Predictions of a model fitted to DFT for known or invented materials.

[ML-r²SCAN] NbW (Fd-3m), Nb–W exchange defect, charge: 0: antisite pair formation energy (nearby sites) = -0.05 eV
[ML-r²SCAN] AgCu2Mg (R-3), Cu–Mg exchange defect, charge: 0: antisite pair formation energy (nearby sites) = 0.32 eV
[ML-r²SCAN] K4Mg2OsTaO6F6 (P4/mmm), F and K on each other's sites, charge: 0: antisite pair formation energy (nearby sites) = 4.74 eV
[ML-r²SCAN] Ce4Fe2N (Fd-3m), Fe–Ce exchange defect, charge: 0: antisite pair formation energy (nearby sites) = 2.59 eV
[ML-r²SCAN] Ca2MgO3 (Imm2), Ca and Mg on each other's sites, charge: 0: antisite pair formation energy (nearby sites) = 0.05 eV
[ML-r²SCAN] BaGe2O7Ti (Cmcm), Ge–Ti exchange defect, charge: 0: antisite pair formation energy (nearby sites) = 0.98 eV
[ML-r2SCAN+rVV10] As8S9 (P63/mcm), As and S on each other's sites, charge: 0: antisite pair formation energy (nearby sites) = 1.46 eV
[ML-r²SCAN] Hf6Pd7Pt16 (Fm-3m), Pt–Pd exchange defect, charge: 0: antisite pair formation energy (nearby sites) = -0.02 eV
[ML-r²SCAN] Ca6SnSe8 (Fm-3m), Ca and Sn on each other's sites, charge: 0: antisite pair formation energy (nearby sites) = 1.06 eV
[ML-r2SCAN+rVV10] germanium selenide (R3m), Ge–Se exchange defect, charge: 0: antisite pair formation energy (nearby sites) = 1.74 eV
[ML-r²SCAN] Ca4Ga6O12Te (I-43m), Ga–Ca exchange defect, charge: 0: antisite pair formation energy (nearby sites) = 2.81 eV
[ML-r2SCAN+rVV10] Rb2AuBr (P4/mmm), Au and Rb on each other's sites, charge: 0: antisite pair formation energy (nearby sites) = 2.03 eV